Task: estimate the ML-r2SCAN meta-GGA result for Cd1 F5 Sc1 (C2/c).
Answer: m_e* 0.67 m_0

Task: estimate the ML-r2SCAN meta-GGA result for AuSn5Ge (Cm).
Answer: bare plasma frequency ω_pl 4.60 eV